Within ML-r²SCAN, GeLa₆Zn (No. 127) is found to have a minimum unscreened plasma energy over polarizations of 2.90 eV.

Within ML-r²SCAN, Ir₂Si₂Sr (No. 70) is found to have a minimum unscreened plasma energy over polarizations of 1.99 eV.

Au₂GaSr₃ (No. 123) was studied in ML-r²SCAN, where its minimum unscreened plasma energy over polarizations equals 3.72 eV.

Within ML-r²SCAN, Nb3AlGaPt3 (Cmmm) is found to have a minimum unscreened plasma energy over polarizations of 2.81 eV.

C₂Co₃Nb (No. 191) was studied in ML-r²SCAN, where its minimum unscreened plasma energy over polarizations equals 2.81 eV.

Within ML-r²SCAN, Sn₆Ti₆Zr (No. 156) is found to have a minimum unscreened plasma energy over polarizations of 1.95 eV.

Within ML-r²SCAN, Ti2SnC (R3m) is found to have a minimum unscreened plasma energy over polarizations of 2.85 eV.

Within ML-r²SCAN, Pd₂RhTi₃Zn₃ (No. 189) is found to have a minimum unscreened plasma energy over polarizations of 2.14 eV.